Approximate values from a learned model for real and hypothetical materials:

We ran ML-r2SCAN+rVV10 on Na2CaTeS (space group P3m1) and found that its effective mass of holes in the c direction is 3.7 m_e.
When Ag2MnSnS4 (space group I-42m, #121) is calculated with ML-r²SCAN, the effective mass of holes in the c direction is 1.81 m_e.
We ran ML-r²SCAN on KHCO2 (potassium formate) (space group Cmcm, #63) and found that its effective mass of holes in the c direction is 4.6 m_e.
We ran ML-r²SCAN on RaIrH6 (space group C2/m, #12) and found that its effective mass of holes in the c direction is 1.29 m_e.
When BaSrZnTe3 (space group Cmcm, #63) is calculated with ML-r2SCAN+rVV10, the effective mass of holes in the c direction is 0.81 m_e.
We ran ML-r2SCAN+rVV10 on BiInTe (space group Pnma, #62) and found that its effective mass of holes in the c direction is 0.73 m_e.
When NaY(IO3)4 (space group Cc) is calculated with ML-r2SCAN+rVV10, the effective mass of holes in the c direction is 5.4 m_e.
When Mg2AsCl (space group I-42d, #122) is calculated with ML-r²SCAN, the effective mass of holes in the c direction is 1.97 m_e.
We ran ML-r2SCAN+U on V3(BO3)2 (space group Pnnm, #58) and found that its effective mass of holes in the c direction is 13.2 m_e.
We ran ML-r2SCAN+U on MgGaIrO4 (space group P4122, #91) and found that its effective mass of holes in the c direction is 3.4 m_e.
When ZnCr(BO3)2 (space group R-3, #148) is calculated with ML-r2SCAN+U, the effective mass of holes in the c direction is 3.5 m_e.
When SrTm2O4 (space group Pnma) is calculated with ML-r²SCAN, the effective mass of holes in the c direction is 3.3 m_e.
When MgNiGeO4 (space group Imma, #74) is calculated with ML-r2SCAN+U, the effective mass of holes in the c direction is 3.5 m_e.
We ran ML-r²SCAN on ordered Cs0.5K0.125Rb0.125Li0.25H (space group Ama2, #40) and found that its effective mass of holes in the c direction is 2.34 m_e.
We ran ML-r2SCAN+U on Mo2O(BO3) (space group Pnma, #62) and found that its effective mass of holes in the c direction is 7.2 m_e.
When Rb6Mg3TlCu3Te6At4 (space group C2/m) is calculated with ML-r2SCAN+rVV10, the effective mass of holes in the c direction is 4.9 m_e.
When Ca2SO4 (space group I4/mmm, #139) is calculated with ML-r²SCAN, the effective mass of holes in the c direction is 2.35 m_e.
We ran ML-r²SCAN on C18H18O (space group P21, #4) and found that its effective mass of holes in the c direction is 7.6 m_e.
When Ca3AlCoSe6O18 (space group Pmna) is calculated with ML-r²SCAN, the effective mass of holes in the c direction is 11.5 m_e.
We ran ML-r2SCAN+rVV10 on CsRbLiScBi2 (space group Ibam, #72) and found that its effective mass of holes in the c direction is 0.48 m_e.
We ran ML-r²SCAN on Mg2Si2S3O3 (space group P-1) and found that its effective mass of holes in the c direction is 1.88 m_e.
We ran ML-r2SCAN+rVV10 on LiPaAs2 (space group R-3m, #166) and found that its effective mass of holes in the c direction is 1.21 m_e.
We ran ML-r2SCAN+rVV10 on C3H10I3AsO3Pb (space group C2, #5) and found that its effective mass of holes in the c direction is 0.70 m_e.
When ThPu2S6 (space group P-3m1, #164) is calculated with ML-r²SCAN, the effective mass of holes in the c direction is 1.26 m_e.